## Cl8 Na2 Pb3 [R3]
ML-HSE06 results
predicted least direct gap: 4.63 eV

## Mo3Fe3B4 [Amm2]
ML-r²SCAN results
cohesive energy: 5.93 eV/atom

## B1 P1 Rh2 Sr1 [I4mm]
ML-r²SCAN results
elastic constant (C66): 124.6 GPa

## RbGd2Sb5Se6S4 [P21], at 300 K
ML-r²SCAN+rVV10 results
frequency below which heat is carried (90%): 87 cm-1

## As3 Se6 Y1 [P2₁/m]
ML-r²SCAN and r²SCAN+rVV10 results
highest polar longitudinal frequency: 262 cm-1

## Nb1 S2 Y1 [P3m1]
ML-r²SCAN+rVV10 results
absorption of a small sphere in water (400 to 700 nm): 15.5 μm²/μm³

## Sr4Ga2Si2Pd6Rh7 [P3m1]
ML-r²SCAN results
density: 8.26 g/cm³

## CaV2S(PS4)2 [Pnma]
ML-r²SCAN+U results
vibrational free energy (200 K): 32.3 meV/atom

## dilithium telluride (Li₂Te) [Pnma]
ML-r²SCAN results
mean phonon frequency: 198 cm-1

## Ba2 Np1 O6 Sr1 [C2/m]
ML-r²SCAN shifted to the HSE06 gap results
onset of direct absorption at 1 per μm: 5.30 eV

## SrRuOBr4 [Pbcm]
ML-r²SCAN results
largest spin moment within a sphere: 0.76 μB

## Ti4TaN7 [C2/m]
ML-HSE06 results
predicted band gap with spin-orbit coupling: 0.86 eV